In3La4As in P4/mmm; ML-r2SCAN; plasma frequency ωp: 3.00 eV
PtScSi in Pnma; ML-r2SCAN; plasma frequency ωp: 3.94 eV